Estimated by a model fitted to DFT

Crystal	Space group	Case	Theory	Remark	Result
HfSiO4	I4_1/amd	F_O–Mg_Hf center	surrogate hybrid DFT (HSE06)	shallow levels aren't counted	transition level ε(+1/−1) measured from the VBM 0.64 eV
CuAu-I ordered InGaAs2	P-4m2	Re on Ga's site next to Ta on Ga's site, an ordered alloy	estimated hybrid DFT (HSE06)	shallow levels aren't counted	transition level ε(+2/+1) measured from the VBM 0.34 eV
alpha-quartz SiO2	-	As_Si–Na_i center	surrogate hybrid DFT (HSE06)	shallow levels aren't counted	transition level ε(+2/+1) measured from the VBM 2.86 eV
HfZrO4	Pc	As_O–Ta_Zr center, an ordered alloy	estimated hybrid DFT (HSE06)	shallow levels aren't counted	transition level ε(0/−1) measured from the VBM 4.84 eV
β-Si3N4	P6_3/m	Be_Si–Na_Si center	ML-estimated hybrid DFT (HSE06)	shallow levels aren't counted	transition level ε(+1/0) measured from the VBM 0.49 eV
sinoite (Si2N2O)	-	Mg_Si–O_N center	ML-hybrid DFT (HSE06)	-	complex binding energy (> 0 is attractive) for Mg_Si⁰ + O_N⁺¹ → (Mg_Si–O_N)⁺¹ 1.55 eV
h-BN	P6_3/mmc	Sc_B–V_N center	ML-hybrid DFT (HSE06)	-	complex binding energy (> 0 is attractive) for Sc_B⁰ + V_N⁺¹ → (Sc_B–V_N)⁺¹ 2.86 eV
InP	F-43m	diffusion of interstitial Mo, zinc-blende, neutral	ML-estimated DFT (r2SCAN)	-	migration barrier 0.97 eV
WS2	P6_3/mmc	diffusion of interstitial Cr, bulk 2H, neutral	ML-estimated DFT (r2SCAN)	-	migration barrier 1.06 eV
rutile TiO2	P4_2/mnm	Be_Ti–Ca_Ti center	ML-predicted hybrid DFT (HSE06)	shallow levels aren't counted	transition level ε(−2/−4) measured from the VBM 1.05 eV
HfO2	Pca2_1	Nb_Hf–Ti_Hf center	estimated hybrid DFT (HSE06)	-	complex binding energy (> 0 is attractive) for Nb_Hf⁺¹ + Ti_Hf⁻¹ → (Nb_Hf–Ti_Hf)⁰ 0.31 eV
Ge	Fd-3m	Ru migration by the interstitial mechanism, diamond-cubic, charge +1	surrogate DFT (r2SCAN)	-	migration barrier 0.53 eV
MoS2	P6_3/mmc	diffusion of interstitial Si, bulk 2H, -2 charge state	ML-estimated hybrid DFT (HSE06)	-	migration barrier 1.17 eV
2H-WSe2	-	Nb_W–Ti_W center	estimated hybrid DFT (HSE06)	-	complex binding energy (> 0 is attractive) for Fermi level at the valence band maximum 0.06 eV
cubic Y2O3	Ia-3	W on Y's site next to interstitial O	estimated hybrid DFT (HSE06)	shallow levels aren't counted	transition level ε(+3/+1) measured down from the CBM 4.65 eV
SnO	P4/nmm	Be migration by the interstitial mechanism, tetragonal, charge 0	ML-predicted DFT (r2SCAN)	-	migration barrier 0.94 eV
zinc-blende AlAs	F-43m	Ga on As's site next to interstitial Ni	estimated hybrid DFT (HSE06)	-	complex binding energy (> 0 is attractive) for Fermi level at the valence band maximum 0.44 eV
monoclinic ZrO2	P2_1/c	Lu_Zr–Mg_Zr center	ML-hybrid DFT (HSE06)	-	complex binding energy (> 0 is attractive) for Lu_Zr⁻¹ + Mg_Zr⁺¹ → (Lu_Zr–Mg_Zr)⁰ 0.74 eV
Al2O3	R-3c	diffusion of interstitial Bi, corundum, +1 charge state	surrogate DFT (r2SCAN)	-	migration barrier 1.74 eV
C	Fd-3m	Mg on C's site next to interstitial F	ML-estimated hybrid DFT (HSE06)	shallow levels aren't counted	transition level ε(+1/0) measured from the VBM 0.22 eV
zinc-blende SiGe	-	P_Ge–S_Ge center, an ordered alloy	estimated hybrid DFT (HSE06)	-	complex binding energy (> 0 is attractive) for P_Ge⁺¹ + S_Ge⁺² → (P_Ge–S_Ge)⁺³ -0.57 eV
SnO2	P4_2/mnm	diffusion of interstitial Cr, rutile, +4 charge state	estimated DFT (r2SCAN)	-	migration barrier 1.22 eV
beta-Ga2O3	-	Be_Ga–Sr_Ga center	ML-estimated hybrid DFT (HSE06)	shallow levels aren't counted	transition level ε(−1/−2) measured from the VBM 1.91 eV
TaN	P-6m2	Zn migration by the vacancy mechanism, WC-type, on N's site, paired with a vacancy of N	ML-DFT (r2SCAN)	-	migration barrier 4.91 eV